Estimated by a model fitted to DFT

{"formula": "monoclinic Ga2O3", "case": "complex of the Y_Ga substitutional defect and F at an interstitial site at nearest-neighbour separation", "xc": "estimated HSE06", "complex binding energy with E_F at the conduction band's bottom [eV]": 0.76}
{"formula": "2H-WSe2", "sg": "P63/mmc", "case": "substitutional Li on the W site paired with Cl at a site normally held by Se at nearest-neighbour distance", "xc": "ML-predicted HSE06", "pair binding energy for a Fermi level at the valence band's top [eV]": 1.32}
{"formula": "zinc-blende ZnS", "sg": "F-43m", "case": "nearest-neighbor pair of a Li_i interstitial and a C atom occupying a S site", "xc": "surrogate HSE06", "energy gain upon C_S(-1) + Li_i(+1) → C_S–Li_i(0) [eV]": 1.05}
{"formula": "zinc-blende GaAs", "sg": "F-43m", "case": "Si on Ga's site next to interstitial vanadium (V, which isn't a vacancy)", "xc": "surrogate HSE06", "pairing energy for Si_Ga[+1] + vanadium_i[+2] → (Si_Ga-vanadium_i)[+3] (energy released on pairing) [eV]": -0.61}
{"formula": "3C-SiC", "sg": "F-43m", "case": "Bi on C's site next to a vacancy of C", "xc": "ML-HSE06", "energy released by the reaction Bi_C(0) + v_C(0) → Bi_C–v_C(0) [eV]": 2.59}
{"formula": "monoclinic HfO2", "case": "complex of As replacing an O atom and Ti at a Hf site", "xc": "estimated HSE06", "binding energy (attraction positive) for As_O(-1) + Ti_Hf(0) → As_O–Ti_Hf(-1) [eV]": 0.8}
{"formula": "hexagonal GaN", "case": "first-neighbour pair formed by interstitial Ga and Fe occupying one Ga site", "xc": "ML-estimated HSE06", "binding energy (positive if they attract) (Fe_Ga(0) + Ga_i(+3) → Fe_Ga–Ga_i(+3)) [eV]": 1.03}
{"formula": "cuprite (Cu2O)", "case": "Cu vacancy beside K substituting for Cu", "xc": "ML-estimated HSE06", "binding energy for E_F pinned at the conduction band's bottom [eV]": 0.6}